Surrogate-model predictions for materials that may not exist.

ML-HSE06 gives CoMoC2O4N2H8 [P2_1/c, #14] a predicted E_gap of 3.91 eV.
ML-HSE06 gives ScIBr [P3m1, #156] a predicted E_gap of 0.59 eV.